Estimates, from a fitted model

Columns: ML-estimated volume modulus [GPa]; ML-estimated highest optical mode frequency [meV]
LaGa3Pd | 90, 28
thallium gallium fluoride (Tl₀.₂₅Ga₀.₇₅F₃) | 29.7, 81
tin aluminum fluoride (Sn₃AlF₉) | 21.3, 79
Cu7 Si1 Sn6 Y4 | 86, 35
CsNdSe2O8 | 43.1, 120
MnFeReW intermetallic | 277, 34
calcium hafnium fluoride (CaHfF₆) | 44.6, 78
Ba₀.₆₂Ca₁.₃₈C₂O₆ | 63, 190
gadolinium yttrium oxide (GdYO₃) | 144, 77
B1 Rh2 (#194) | 249, 64
GdSi₀.₁Ge₂B₁.₉ | 114, 89
Al₂Si₀.₉₃₅O₄.₄₀₈F₁.₇₈H₀.₂₂ | 161, 160
scandium barium aluminum oxide (Sc₂BaAl₂O₇) (#139) | 148, 100
ytterbium niobium oxide (Yb₄Nb₃O₁₄) | 170, 99
Nd2 O8 Se2 Zn1 | 79, 99
holmium bismuth oxide (HoBiO₃) | 87, 76
Li₀.₅CoO₁.₇Te₀.₃ (#59) | 90, 88
palladium tungsten nitride (Pd₂W₃N) | 346, 68
RuNi₃ intermetallic | 219, 32
Ca1 H2 O5 S1 | 47.3, 340
chromium potassium sodium oxide (Cr₂K₁.₉Na₀.₁O₇) | 22.0, 120
Se1 Sn5 Te4 (#160) | 38.7, 12
strontium scandium vanadium oxide (SrSc₀.₉₇V₀.₀₃O₃) | 136, 83
nickel boride (Ni₃B₂) | 233, 85